Surrogate-model predictions

Calculations on YSe(100) grown on Nd2O2Se(01-11) with ML-estimated r2SCAN+rVV10 (remark: this method failed a lab check: work of separation) yield a W_sep of 1.06 J/m^2.
Calculations on MgAu(100) grown on Zr3GeO8(001) with ML-estimated r2SCAN+rVV10 (remark: this method failed a lab check: work of separation) yield a W_sep of 2.23 J/m^2.
Calculations on Cs2HgO2(001) grown on CuCrO2(1-102) with ML-estimated r2SCAN+rVV10 yield a W_sep of 0.44 J/m^2.
With ML-estimated r2SCAN+rVV10, we obtain for Nb3Pt(100) grown on TaGe2(10-11) a W_sep of 4.05 J/m^2.
With ML-estimated r2SCAN+rVV10, we obtain for Cmcm TiSi2(010) on Fm-3m Pt(100) a W_sep of 5.13 J/m^2.
With ML-estimated r2SCAN+rVV10, we obtain for Th2N2Te(103) grown on Cs2GeF6(110) a W_sep of 0.61 J/m^2.
Calculations on Fm-3m Cu(100) on R-3m Th3N4(0001) with ML-estimated r2SCAN+rVV10 (remark: this method failed a lab check: work of separation) yield a W_sep of 1.73 J/m^2.
Calculations on ZrW2(111) grown on NaI(100) with ML-estimated r2SCAN+rVV10 (remark: this method failed a lab check: work of separation) yield a W_sep of 0.84 J/m^2.
With ML-estimated r2SCAN+rVV10, we obtain for TbTe(100) grown on Pm(0001) a W_sep of 1.54 J/m^2.
Calculations on rhombohedral LaAlO3(01-12) grown on Bi2SiO5(110) with ML-estimated r2SCAN+rVV10 yield a W_sep of 1.62 J/m^2.
With ML-estimated r2SCAN+rVV10, we obtain for Im-3m Li(100) on P-62m Yb3Si5(10-11) a W_sep of 1.7 J/m^2.
Calculations on Pnma HfSi(210) on Fm-3m BaS(100) with ML-estimated r2SCAN+rVV10 (remark: this method failed a lab check: work of separation) yield a W_sep of 0.72 J/m^2.
With ML-estimated r2SCAN+rVV10, we obtain for PdHg(110) grown on ThSe(100) a W_sep of 1.6 J/m^2.
Calculations on W2B(211) grown on BaSnO3(100) with ML-estimated r2SCAN+rVV10 (remark: this method failed a lab check: work of separation) yield a W_sep of 2.57 J/m^2.
With ML-estimated r2SCAN+rVV10, we obtain for P4/mmm FeNi(001) on R-3c Ti2O3(01-12) a W_sep of 2.48 J/m^2.
With ML-estimated r2SCAN+rVV10, we obtain for Pnma TiB(101) on Fm-3m PbS(100) (remark: this method failed a lab check: work of separation) a W_sep of 3.24 J/m^2.
With ML-estimated r2SCAN+rVV10, we obtain for F-43m BN(111)B on Fd-3m Si(111) a W_sep of 2.31 J/m^2.
With ML-estimated r2SCAN+rVV10, we obtain for Ag3PO4(110) grown on SrF2(110) a W_sep of 0.83 J/m^2.
Calculations on F-43m GaP(100) on R-3 BaSnF6(10-10) with ML-estimated r2SCAN+rVV10 yield a W_sep of 0.39 J/m^2.
With ML-estimated r2SCAN+rVV10, we obtain for PtGe(011) grown on KBrO3(11-20) (remark: this method failed a lab check: work of separation) a W_sep of 1.07 J/m^2.
Calculations on PtSn(10-10) grown on Si(111) with ML-estimated r2SCAN+rVV10 (remark: this method failed a lab check: work of separation) yield a W_sep of 2.06 J/m^2.
Calculations on Ta2Se(001) grown on In(101) with ML-estimated r2SCAN+rVV10 yield a W_sep of 0.54 J/m^2.
With ML-estimated r2SCAN+rVV10, we obtain for Pd20Te7(01-12) grown on CdTe(110) (remark: this method failed a lab check: work of separation) a W_sep of 1.13 J/m^2.
Calculations on KN3(001) grown on CdZnTe2(100) [zincblende (110)] with ML-estimated r2SCAN+rVV10 yield a W_sep of 0.29 J/m^2.